Predictions of a model fitted to DFT for real and hypothetical materials (not first-principles results):

When Na8Zn4Sn3GeS16 [Pc] is calculated with ML-r2SCAN+rVV10, the effective hole mass is 2.23 mₑ. When ZnS (10-10) [P6_3mc] [4H polytype] on Cu2WS4 (001) [I-42m], coincidence cell 2 is calculated with ML-r2SCAN+rVV10 with HSE06 band edges, the ΔEv (ZnS relative to Cu2WS4) is 0.19 eV. We ran an ML model of a dielectric-dependent hybrid with spin–orbit coupling on a Ca0.5Pb0.5Zr0.5Sn0.5O3/BaxCa1−xZrO3 (x = 0.5) heterostructure, pseudomorphic on Ca0.5Pb0.5HfO3(001) (remark: this method failed a lab check) and found that its ΔEv (Ca0.5Pb0.5Zr0.5Sn0.5O3 relative to Ba0.5Ca0.5ZrO3) is 1.38 eV. We ran ML-HSE06 with spin–orbit coupling on Al0.875Ga0.125Sb/InAs on InP(001) (remark: this method failed a lab check) and found that its ΔEv (Al0.875Ga0.125Sb relative to InAs) is 0.38 eV.